Values estimated by a neural network for materials that may not exist.

formula	symmetry	method	density of electronic states at εF [per eV per atom]
Zr2Ir3Ga2	C2/m	ML-r²SCAN	0.406
LaMgPd	Pnma	ML-r²SCAN	0.663
Y5Er4S	Immm	ML-r2SCAN+rVV10	0.88
Fe2Ni9Ru	R3m	ML-r²SCAN	0.82